Estimated by a model fitted to DFT

P6/mmm YGa2(0001) on P6/mmm HfB2(0001) was studied in ML-r²SCAN+rVV10, where its work of interfacial separation equals 4.1 J/m^2.
a film of Li(110) on Ta2O5(100) was studied in ML-r²SCAN+rVV10 (remark: this method failed a lab check: a work of adhesion's change between two substrates), where its work of separation (WoS) equals 1.6 J/m^2.
Within ML-r²SCAN+rVV10, Pm-3m Ni3Si(111)/P63/mmc V2AlC(0001) is found to have a work of interfacial separation of 5.5 J/m^2.
Within ML-r²SCAN+rVV10, F-43m AlSb(110)/Fm-3m KCl(100) is found to have a work of interfacial separation of 0.2 J/m^2.
Fm-3m Co2MnGa(110)/C2/m Nb6C5(021) was studied in ML-r²SCAN+rVV10, where its work of interfacial separation equals 3.5 J/m^2.
Pm-3m KHgF3(100)/Pca21 ZrO2(100) was studied in ML-r²SCAN+rVV10, where its work of interfacial separation equals 1.8 J/m^2.
Pm-3m YbPd(110) on P-3m1 Ba3MgNb2O9(11-20) was studied in ML-r²SCAN+rVV10 (remark: this method failed a lab check: work of separation), where its work of interfacial separation equals 1.4 J/m^2.
Within ML-r²SCAN+rVV10, NiAl(110) on Y2Si2O7(110) (thortveitite structure) (remark: this method failed a lab check: a work of adhesion's change between two substrates) is found to have a work of separation (WoS) of 1 J/m^2.
Within ML-r²SCAN+rVV10, Pnma IrGe(011)/I4/m Nb5Te4(110) is found to have a work of interfacial separation of 1.3 J/m^2.
Within ML-r²SCAN+rVV10, P-31m Ta2N(10-10)/Pnma Sr2Ge(100) (remark: this method failed a lab check: work of separation) is found to have a work of interfacial separation of 1.7 J/m^2.
Within ML-r²SCAN+rVV10, Pbam Bi2Al4O9(001)/F-43m AlAs(110) is found to have a work of interfacial separation of 0.5 J/m^2.
P6/mmm LaZn5(10-10)/Im-3m K(100) was studied in ML-r²SCAN+rVV10, where its work of interfacial separation equals 0.9 J/m^2.